Surrogate-model predictions

formula	case	functional	remark	acceptor level (0/-1) above E<sub>v</sub> [eV]
baddeleyite-type HfO<sub>2</sub>	Li–Fe defect pair (Li<sub>Hf</sub>–Fe<sub>i</sub>)	estimated HSE06	shallow levels aren't counted	2.78